Machine-learning estimates, not calculations

According to ML-estimated HSE, a Ca–Mg defect pair (Ca_Zr–Mg_Zr) in monoclinic zirconium(IV) oxide (remark: shallow levels aren't counted) has a transition level above valence band (-2/-4) of 2.05 eV.
At the surrogate HSE level, a Mo–Na defect pair (Mo_Ga–Na_i) in beta-gallium sesquioxide (remark: shallow levels aren't counted) shows a transition level above valence band (+2/+1) of 2.72 eV.
At the estimated HSE level, Ti on Hf's site next to interstitial N in HfSiO4 (I41/amd) (remark: shallow levels aren't counted) shows a transition level above valence band (-2/-3) of 5.45 eV.
At the ML-HSE level, a Lu–Mn defect pair (Lu_Hf–Mn_Hf) in monoclinic hafnium(IV) oxide (remark: shallow levels aren't counted) shows a transition level above valence band (0/-1) of 1.34 eV.
At the estimated HSE level, a Sr–Zr defect pair (Sr_Al–Zr_Al) in wurtzite aluminium nitride (remark: shallow levels aren't counted) shows a transition level above valence band (+2/+1) of 0.37 eV.
At the surrogate HSE level, a S–Sc defect pair (S_Si–Sc_Si) in 4H-carborundum (remark: shallow levels aren't counted) shows a transition level above valence band (+1/0) of 2.31 eV.
At the ML-estimated HSE level, P on Ge's site next to Sr on Ge's site in α-quartz GeO2 (P3121) (remark: shallow levels aren't counted) shows a transition level above valence band (+1/0) of 1.65 eV.
At the ML-estimated HSE level, a Sb–N defect pair (Sb_C–N_i) in cubic diamond (carbon) (remark: shallow levels aren't counted) shows a transition level above valence band (+1/0) of 1.91 eV.